Estimates, from a fitted model

# ML-estimated refractive index; ML-estimated energy gap [eV]; ML-estimated bulk modulus [gigapascals]
K2Mg(IrS3)2 = 2.5, 1.5, 50
MnBH4F3 = 1.4, 6.1, 25.2
Cs2NaY0.9Gd0.1Cl6 = 1.6, 6.6, 20.9
Rb2MgCl4(H2Se)2 (#136) = 1.7, 4.8, 14.7
Rb2Rh4CdH4O16 = 2.3, 1.3, 40.1
CsCoBr3 = 1.8, 2.9, 15.8
In4Si3Te12 = 3.4, 1.2, 23.6
Pr3AuO6 = 2.2, 2.3, 137
I2O7 = 2.0, 3.1, 28.2
La3Fe5O12 = 2.2, 2.0, 140
IrMo2C10Cl2O10 = 1.9, 2.8, 18.1
Cs0.9Tl0.1HgCl3 = 1.8, 3.1, 26.2
Cl2Cs4H12O15 = 1.5, 6.5, 16.3
caesium magnesium fluoride = 1.5, 10.5, 44.4
Cs3Sn3HgBr11 = 2.0, 1.9, 14.2
Ba2Sc2O5 = 2.0, 4.6, 109
RbBaAl2BrO7 = 1.6, 4.9, 46.8
Rb3Ag2I5 = 1.9, 3.5, 13.4
Ca0.38Sr0.31Ba0.248Hf0.062F2 = 1.4, 8.6, 68
Sr2SO5 = 1.6, 5.7, 68
K2Ag0.94Pd0.06P = 2.8, 1.4, 22.4
Cs3FeWCl11 = 1.8, 2.3, 14.5
Mg3Bi2O6 = 2.1, 3.2, 88
SnPdS4 = 3.6, 1.3, 40.2